Within ML-r2SCAN meta-GGA, amorphous Al-Si-O (cation ratio Al:Si = 84:16) (remark: a learned potential made the glass) is found to have a static dielectric constant ε0 of 8.
amorphous Si-doped ZrO₂ (24 cation % Si) was studied in ML-r2SCAN meta-GGA (remark: a learned potential made the glass), where its static dielectric constant ε0 equals 18.
Within ML-r2SCAN meta-GGA, amorphous Zr50Ti32La18 oxide (remark: a learned potential made the glass) is found to have a static dielectric constant ε0 of 25.
Within ML-r2SCAN meta-GGA, amorphous tin germanium tungsten oxide (Sn₀.₆₇Ge₀.₂₂W₀.₁₁O₂.₁₁) (remark: a learned potential made the glass) is found to have a static dielectric constant ε0 of 13.
Within ML-r2SCAN meta-GGA, amorphous C65Si35 oxynitride with 50% N (remark: a learned potential made the glass) is found to have a static dielectric constant ε0 of 6.4.
amorphous S-Te-Ba-Ga (32 at.% Te, 25 at.% Ba and 8 at.% Ga, balance S) was studied in ML-r2SCAN meta-GGA (remark: a learned potential made the glass), where its static dielectric constant ε0 equals 19.
amorphous S45Al28Hf27 oxide was studied in ML-r2SCAN meta-GGA (remark: a learned potential made the glass), where its static dielectric constant ε0 equals 7.1.
amorphous La-doped B₂O₃ (13 cation % La) was studied in ML-r2SCAN meta-GGA (remark: a learned potential made the glass), where its static dielectric constant ε0 equals 6.3.
amorphous Si78C8N7B7 at 2.811 g/cm³ was studied in ML-r2SCAN meta-GGA (remark: a learned potential made the glass), where its static dielectric constant ε0 equals 20.
amorphous Al74Hf23Ti3 oxide was studied in ML-r2SCAN meta-GGA (remark: a learned potential made the glass), where its static dielectric constant ε0 equals 11.
amorphous ZrLaON (20.1 at.% Zr, 17.1 at.% La, 56.5 at.% O and 6.3 at.% N) was studied in ML-r2SCAN meta-GGA (remark: a learned potential made the glass), where its static dielectric constant ε0 equals 25.
amorphous Zr63Li23Ba14 oxide was studied in ML-r2SCAN meta-GGA (remark: a learned potential made the glass), where its static dielectric constant ε0 equals 19.